Machine-learning estimates, not calculations

surrogate HSE06 gives the C_Zn-Mg_Zn pair in wurtzite ZnO (remark: shallow levels aren't counted) a transition level above valence band (+2/0) of 2.24 eV. ML-estimated HSE06 gives a C_i interstitial beside O substituting for N in wurtzite AlN (remark: shallow levels aren't counted) a +2/+1 ionization level above the VBM of 1.41 eV.